# Surrogate-model predictions for possibly hypothetical materials (not first-principles results)

| crystal | symmetry | method | G [GPa] |
|---|---|---|---|
| Pd$_3$NiNa$_2$Ge$_4$ | P1 | ML-r2SCAN | 25.5 |